Values estimated by a neural network for materials that may not exist

With ML-r2SCAN+rVV10, we obtain for potassium sulfate (001) (Pnma)/indium phosphide (110) (F-43m) an interface dipole potential of -1.85 eV.

With ML-r2SCAN+rVV10, we obtain for zirconium diboride (0001) (P6/mmm)/tin niobate (001) (C2/c) an interface dipole potential of -0.14 eV.

With ML-r2SCAN+rVV10, we obtain for aluminum fluoride (10-14) (R-3c)/Ba4Sb2O(001) (I4/mmm), lattice match 2 an interface dipole potential of 1.96 eV.

Calculations on Cmce BaSiN2(010) on P21/m ScSe3(001) with ML-r2SCAN+rVV10 yield an interface dipole potential of -3.40 eV.

With ML-r2SCAN+rVV10, we obtain for Si3Ge(112) (P-4m2) [diamond structure (110)]/hafnium oxide (110) (Pca21) an interface dipole potential of 2.29 eV.

With ML-r2SCAN+rVV10, we obtain for rubidium auride oxide (100) (Pm-3m)/PZT 50/50 (110) (I4mm) [perovskite (100)] an interface dipole potential of -2.22 eV.

Calculations on sodium oxide (110) (Fm-3m)/Sr4P2O(001) (I4/mmm) with ML-r2SCAN+rVV10 yield an interface dipole potential of -1.23 eV.

Calculations on Ti3AlC(100) (Pm-3m)/silicon diselenide (010) (Ibam) with ML-r2SCAN+rVV10 yield an interface dipole potential of -0.32 eV.

With ML-r2SCAN+rVV10, we obtain for argon(111) (Fm-3m)/RbNdSe2(0001) (R-3m) an interface dipole potential of 0.36 eV.

With ML-r2SCAN+rVV10, we obtain for aluminum arsenide (100) (F-43m)/strontium hydride chloride (001) (P4/nmm) an interface dipole potential of 1.02 eV.

With ML-r2SCAN+rVV10, we obtain for titanium monosilicide (110) (Pnma)/copper aluminum diselenide (110) (I-42d) an interface dipole potential of -0.56 eV.

With ML-r2SCAN+rVV10, we obtain for hafnium(0001) (P63/mmc)/strontium stannate (010) (Pnma) an interface dipole potential of 1.13 eV.

With ML-r2SCAN+rVV10, we obtain for LiTl(111) (Pm-3m)/aluminum nitride (10-10) (P63mc) an interface dipole potential of -0.58 eV.

With ML-r2SCAN+rVV10, we obtain for zinc gallate (110) (Fd-3m)/rubidium hydride (100) (Fm-3m) an interface dipole potential of 2.31 eV.

Calculations on potassium lutetium sulfide (10-14) (R-3m)/hafnium silicate (101) (I41/amd) with ML-r2SCAN+rVV10 yield an interface dipole potential of 0.51 eV.

With ML-r2SCAN+rVV10, we obtain for strontium indate (001) (Pnma)/zinc phosphide (001) (P42/nmc) an interface dipole potential of -0.40 eV.

Calculations on tantalum carbide (100) (Fm-3m)/gallium arsenide (100) (F-43m), lattice match 2 with ML-r2SCAN+rVV10 yield an interface dipole potential of -0.94 eV.

Calculations on P63/mmc InGaO3(11-20) on P-3m1 CaMg2Sb2(0001) with ML-r2SCAN+rVV10 yield an interface dipole potential of 0.00 eV.

Calculations on vanadium aluminum carbide (10-10) (P63/mmc)/molybdenum ditelluride (0001) (P63/mmc), lattice match 2 with ML-r2SCAN+rVV10 yield an interface dipole potential of 0.09 eV.

With ML-r2SCAN+rVV10, we obtain for hafnium diboride (10-11) (P6/mmm)/tellurium trioxide (11-20) (R-3c), lattice match 2 an interface dipole potential of -3.25 eV.

With ML-r2SCAN+rVV10, we obtain for Pm-3m YZn(110) on Immm RbO(011) an interface dipole potential of 2.33 eV.

With ML-r2SCAN+rVV10, we obtain for argon(110) (Fm-3m)/potassium auride oxide (110) (Pm-3m) an interface dipole potential of 0.49 eV.

With ML-r2SCAN+rVV10, we obtain for Bi2TeO5(100) (Aem2)/indium arsenide (110) (F-43m), lattice match 2 an interface dipole potential of -0.90 eV.

With ML-r2SCAN+rVV10, we obtain for HfIr3(110) (Pm-3m)/magnesium tungstate (010) (P2/c) an interface dipole potential of 0.83 eV.